Surrogate-model predictions

Calculations on F-43m GaAs(100) on R-3m SrCN2(01-12) with estimated r2SCAN+rVV10 yield a work of separation of 0.76 J m-2.
Calculations on SrMg2As2(10-11) on HfSiO4(100) with estimated r2SCAN+rVV10 yield a work of separation of 0.64 J m-2.
Calculations on Ir(110) on LaTaO4(100) with estimated r2SCAN+rVV10 (remark: this method failed a lab check: work of separation) yield a work of separation of 2.11 J m-2.
With estimated r2SCAN+rVV10, we obtain for CoGa(111) on ThNi2(10-11) a work of separation of 3.82 J m-2.
Calculations on In(110) on TbAsO4(110) with estimated r2SCAN+rVV10 (remark: this method failed a lab check: work of separation) yield a work of separation of 0.53 J m-2.
With estimated r2SCAN+rVV10, we obtain for P4/mbm YB4(100) on P-6m2 TaN(10-11) a work of separation of 3.68 J m-2.
Calculations on TaMoN(001) on NdGa2(10-11) with estimated r2SCAN+rVV10 yield a work of separation of 1.68 J m-2.
With estimated r2SCAN+rVV10, we obtain for ScPt(110) on TlBr(110) (remark: this method failed a lab check: work of separation) a work of separation of 0.89 J m-2.
Calculations on AlF3(0001) on Na3P(0001) with estimated r2SCAN+rVV10 yield a work of separation of 1.64 J m-2.
With estimated r2SCAN+rVV10, we obtain for Pm-3n V3Ge(100) on Fm-3m ScSb(100) a work of separation of 1.95 J m-2.
With estimated r2SCAN+rVV10, we obtain for P63/mmc Nb2GaC(10-10) on F-43m TmNiSb(110) (remark: this method failed a lab check: work of separation) a work of separation of 1.92 J m-2.
With estimated r2SCAN+rVV10, we obtain for CoPt(101) on Pt2Ge3(201) a work of separation of 3.05 J m-2.
Calculations on Pm-3n Nb3Ge(100) on 4H SiC(11-20) with estimated r2SCAN+rVV10 (remark: this method failed a lab check: work of separation) yield a work of separation of 3.53 J m-2.
With estimated r2SCAN+rVV10, we obtain for ThNi2(10-11) on MgTiO3(01-12) (remark: this method failed a lab check: work of separation) a work of separation of 1.87 J m-2.
Calculations on TaB2(10-12) on NaI(100) with estimated r2SCAN+rVV10 (remark: this method failed a lab check: work of separation) yield a work of separation of 0.72 J m-2.
Calculations on I41/amd TbPO4(110) on R-3m CuInO2(01-12) with estimated r2SCAN+rVV10 yield a work of separation of 0.88 J m-2.